Rough figures, taken from calculations and perturbed at random

polar orthorhombic HfO2, nearest-neighbour pair of Al substituting for Hf and a single La atom replacing Hf by approximate HSE06 (remark: the host may rearrange around Al_Hf–La_Hf(0)) -> position of the 0/-2 level above the VBM 1.57 eV